{"compound": "Pt2Re", "space_group": "I4/mmm", "system": "(116) surface", "method": "ML-r2SCAN", "surface energy γ [J m⁻²]": 2.26}
{"compound": "Hf2CrAl3", "space_group": "P63/mmc", "method": "ML-r2SCAN", "enthalpy of formation [eV atom⁻¹]": -0.43}
{"compound": "a-HfSiO4–crystalline PtTa interface, interfacial oxygen 7 nm⁻²", "method": "ML-r2SCAN", "remark": "a learned potential made the glass; this method failed a lab check", "EWF [eV]": 5.39}
{"compound": "PdNi2Ir", "space_group": "Cmmm", "method": "ML-r2SCAN", "predicted bandgap energy [eV]": 0.00}